Machine-learning estimates for possibly hypothetical materials (not calculations).

[ML-r²SCAN+rVV10 with HSE06 band edges] CoSi2(110) contact to monolayer α-In2Se3 (tetrahedral In down) (remark: this method failed a lab check): electron barrier = 0.4 eV
[ML-r²SCAN+rVV10 with HSE06 band edges] WSi2(110) contact to monolayer MoTe2 (remark: this method failed a lab check): electron barrier = 0.5 eV
[ML-r²SCAN+rVV10 with HSE06 band edges] Y(10-10) contact to monolayer MoS2 (remark: this method failed a lab check): electron barrier = 0.6 eV
[ML-r²SCAN+rVV10 with HSE06 band edges] In(101) contact to monolayer α-In2Se3 (tetrahedral In down) (remark: this method failed a lab check): electron barrier = 0.2 eV
[ML-r²SCAN+rVV10 with HSE06 band edges] Pd(111) contact to monolayer α-In2Se3 (tetrahedral In down) (remark: this method failed a lab check): electron barrier = 0.6 eV
[ML-r²SCAN+rVV10 with HSE06 band edges] monolayer ZrNCl on TaN(100) (remark: this method failed a lab check): electron barrier = -0.2 eV
[ML-r²SCAN+rVV10 with HSE06 band edges] As(01-12) contact to monolayer MoSi2N4 (remark: this method failed a lab check): electron barrier = 0.8 eV
[ML-r²SCAN+rVV10 with HSE06 band edges] NiSi2(111) contact to monolayer MoSi2N4 (remark: this method failed a lab check): electron barrier = 0.8 eV
[ML-r²SCAN+rVV10 with HSE06 band edges] Ni(111) contact to monolayer HfSe2 (remark: this method failed a lab check): electron barrier = 0.2 eV
[ML-r²SCAN+rVV10 with HSE06 band edges] monolayer PtTe2 on Cd(0001) (remark: this method failed a lab check): electron barrier = 0.5 eV
[ML-r²SCAN+rVV10 with HSE06 band edges] Cu(100) contact to monolayer α-In2Se3 (tetrahedral In down) (remark: this method failed a lab check): electron barrier = 0.2 eV
[ML-r²SCAN+rVV10 with HSE06 band edges] monolayer α-In2Se3 (octahedral In down) on VS2 (remark: this method failed a lab check): electron barrier = 0.2 eV
[ML-r²SCAN+rVV10 with HSE06 band edges] Cd(0001) contact to monolayer Sb2Te3 (remark: this method failed a lab check): electron barrier = -0.3 eV
[ML-r²SCAN+rVV10 with HSE06 band edges] Au(100) contact to monolayer SnS2 (remark: this method failed a lab check): electron barrier = 0.2 eV
[ML-r²SCAN+rVV10 with HSE06 band edges] Os(0001) contact to monolayer ZrSe2 (remark: this method failed a lab check): electron barrier = 0.4 eV
[ML-r²SCAN+rVV10 with HSE06 band edges] Sb(0001) contact to monolayer MoS2 (remark: this method failed a lab check): electron barrier = 0.2 eV